Predictions of a model fitted to DFT (not calculations)

ML-r2SCAN meta-GGA gives a (001) slab of Zr4PdB (zirconium palladium boride) [P4/mcc] an electron work function of 4.05 eV. ML-r2SCAN with HSE06's shift predicts that amorphous Au50Pb50 oxide (remark: a learned potential made the glass; this method failed a lab check) has a predicted Tauc gap of 2.82 eV. ML-r2SCAN+rVV10 gives BiSc3Te6 [P-1] a direction-averaged phonon thermal conductivity of the isotopically pure crystal at 300 K from the Boltzmann transport equation with r2SCAN of 1.35 W m-1 K-1. ML-r2SCAN+rVV10 predicts that Rh(111) on CaMoO4(112) (scheelite structure) (remark: this method failed a lab check) has an ideal work of separation of 0.91 J m⁻². an ML model of a dielectric-dependent hybrid + spin-orbit coupling gives the KTa0.5Nb0.5O3–CaSnO3 heterointerface, pseudomorphic on SrSnO3(001) (remark: this method failed a lab check) a conduction band offset (second layer relative to the first layer) of 0.67 eV. ML-r2SCAN meta-GGA predicts that a (111) slab of LaAsSe [P4/nmm] has a surface energy γ of 0.55 J m⁻². ML-r2SCAN meta-GGA gives a (001) slab of Tl2US3 (thallium uranium sulfide) [P2_1/m] an ionization energy of 3.95 eV. ML-r2SCAN meta-GGA gives a NiSi3/a-Al2O3 gate stack, with 4.5 interfacial O atoms per nm² (remark: a learned potential made the glass) a work per unit area to separate the interface without relaxation of 2.50 J m⁻².